Surrogate-model predictions

ML-estimated r2SCAN+rVV10 gives CsCl-type ThTe(100) on cubic GaAs(100) (remark: this method failed a lab check: work of separation) a work of separation of 2.98 J/m².

ML-estimated r2SCAN+rVV10 predicts that trigonal Co2AlSi2(0001) on orthorhombic YGe(010) has a work of separation of 2.26 J/m².

ML-estimated r2SCAN+rVV10 predicts that hexagonal Pd2Si(0001) on hexagonal AuSn(10-10) has a work of separation of 1.97 J/m².

ML-estimated r2SCAN+rVV10 predicts that tetragonal CrO2(110) on rhombohedral KTbS2(10-14) (remark: this method failed a lab check: work of separation) has a work of separation of 0.87 J/m².